Surrogate-model predictions

Cr(110) on Mo2B(101) by ML-predicted r2SCAN+rVV10 (remark: this method has passed no lab check, and failed one on pairs that react) -> interfacial work of separation 4.3 J m⁻²
AuZn(110) [Pm-3m] covered by Ni3C(01-12) [R-3c] by ML-predicted r2SCAN+rVV10 -> interfacial work of separation 3.28 J m⁻²
Zr2InN(0001) [P63/mmc] covered by HoHg(110) [Pm-3m] by ML-predicted r2SCAN+rVV10 -> interfacial work of separation 2.8 J m⁻²
Dy2O2Te(101) [I4/mmm] covered by Cu2MgSiSe4(010) [Pmn21] by ML-predicted r2SCAN+rVV10 -> interfacial work of separation 0.64 J m⁻²